Calculated results with some random noise added

{"compound": "4H-SiC", "system": "N at a site normally held by C adjacent to the Si vacancy", "method": "approximate HSE06", "remark": "N_C–v_Si can rearrange into a lower defect", "transition level above valence band (-1/-2) [eV]": 2.31}
{"compound": "α-Al2O3", "system": "1NN complex of C at a site normally held by O with substitutional Zr on the Al site", "method": "approximate HSE06", "remark": "C_O–Zr_Al(-3) has rearranged away from the named sites; the host may rearrange around C_O–Zr_Al(-3)", "binding energy associated with C_O(-2) + Zr_Al(-1) → C_O–Zr_Al(-3) [eV]": -0.02}
{"compound": "Hf0.5Zr0.5O2 in hafnia's polar orthorhombic form, with Hf and Zr in alternate (001) planes", "system": "nearest-neighbour configuration of the Ti_Hf substitutional defect and substitutional C on the O site", "method": "approximate HSE06", "remark": "the host may rearrange around C_O–Ti_Hf(+6); C_O–Ti_Hf(+6) may not be converged; the host may rearrange around C_O–Ti_Hf(+4)", "ε(+6/+4) measured down from the conduction band edge [eV]": 2.87}
{"compound": "HfO2", "space_group": "Pca21", "system": "Sr-on-Hf substitution as a nearest neighbour of H at an interstitial site", "method": "approximate HSE06", "binding energy of the complex formed via Sr_Hf(-2) + H_i(+1) → Sr_Hf–H_i(-1) [eV]": 0.39}
{"compound": "wurtzite AlN", "system": "C at a N site beside C in place of one N atom", "method": "approximate HSE06", "binding energy, neutral complex from neutral partners [eV]": 0.65}